Estimated by a model fitted to DFT

When Zr2Ni(110)/Al(100) is calculated with estimated r²SCAN+rVV10, the work of separation per unit area is 3.3 J m⁻².
We ran estimated r²SCAN+rVV10 on LiPd(10-11)/MgSiN2(010) (remark: this method failed a lab check: work of separation) and found that its work of separation per unit area is 1.66 J m⁻².
We ran estimated r²SCAN+rVV10 on Sm2O2Se(01-11)/CaZn2P2(10-11) and found that its work of separation per unit area is 1.06 J m⁻².
We ran estimated r²SCAN+rVV10 on I-42d CdSnP2(110) on Pnma GdAlO3(100) and found that its work of separation per unit area is 0.6 J m⁻².
When CaSO4(001)/AlF3(10-14) is calculated with estimated r²SCAN+rVV10, the work of separation per unit area is 0.89 J m⁻².
We ran estimated r²SCAN+rVV10 on RuAl(110)/NiFe2O4(100) [spinel (110)] (remark: this method failed a lab check: work of separation) and found that its work of separation per unit area is 2.17 J m⁻².
When NiSb(10-10)/TbTe(100) is calculated with estimated r²SCAN+rVV10, the work of separation per unit area is 1.09 J m⁻².
We ran estimated r²SCAN+rVV10 on TaB(010)/YPtSb(100) (remark: this method failed a lab check: work of separation) and found that its work of separation per unit area is 3.16 J m⁻².
We ran estimated r²SCAN+rVV10 on the Mo-terminated Mo3Si(001) (A15 type)–TiAl(101) interface (remark: this method has passed no lab check, and failed one on pairs that react) and found that its interface separation energy is 3.65 J m⁻².
We ran estimated r²SCAN+rVV10 on hexagonal Co(0001)/LaSeF(10-12) (remark: this method failed a lab check: work of separation) and found that its work of separation per unit area is 1.77 J m⁻².
When PdHg(101)/In2Ge2O7(111) is calculated with estimated r²SCAN+rVV10 (remark: this method failed a lab check: work of separation), the work of separation per unit area is 0.98 J m⁻².
When the Pd2Si(11−21) (Fe2P type)–V(110) interface is calculated with estimated r²SCAN+rVV10 (remark: this method has passed no lab check, and failed one on pairs that react), the interface separation energy is 4.27 J m⁻².
When TiRu(110)/AlF3(0001) is calculated with estimated r²SCAN+rVV10 (remark: this method failed a lab check: work of separation), the work of separation per unit area is 1.52 J m⁻².
We ran estimated r²SCAN+rVV10 on the Si2N2O(010) (sinoite type)–Ir(001) interface (remark: this method failed its lab check) and found that its interface separation energy is 2.76 J m⁻².
When MoGe2(101)/ZrS(001) is calculated with estimated r²SCAN+rVV10, the work of separation per unit area is 1.35 J m⁻².
When TaB2(0001)/Cr3C2(001) is calculated with estimated r²SCAN+rVV10, the work of separation per unit area is 5.52 J m⁻².
When Pnma Pt3Ge2(100) on Cmcm SrSn(010) is calculated with estimated r²SCAN+rVV10, the work of separation per unit area is 1.98 J m⁻².
We ran estimated r²SCAN+rVV10 on MoC(11-20)/Nb3Sn(111) and found that its work of separation per unit area is 4.09 J m⁻².
When PtS(112)/CaMgC2O6(10-14) is calculated with estimated r²SCAN+rVV10, the work of separation per unit area is 1.1 J m⁻².
When HfB2(0001)/Pd13Te3(111) is calculated with estimated r²SCAN+rVV10, the work of separation per unit area is 4.83 J m⁻².
We ran estimated r²SCAN+rVV10 on PrMg(100)/Cu2S(101) (remark: this method failed a lab check: work of separation) and found that its work of separation per unit area is 2.43 J m⁻².
We ran estimated r²SCAN+rVV10 on Ti2C(110)/SrN6(011) (remark: this method failed a lab check: work of separation) and found that its work of separation per unit area is 3.16 J m⁻².
When TbHg(110)/Rh(111) is calculated with estimated r²SCAN+rVV10, the work of separation per unit area is 3.73 J m⁻².
When Co2Al9(001)/Ca(100) is calculated with estimated r²SCAN+rVV10, the work of separation per unit area is 1.88 J m⁻².